A fitted model's guesses for materials that may not exist (not calculations).

ML-r2SCAN gives the titanium molybdenum boride TiMo3B4 (#38) a Js of 0.03 T.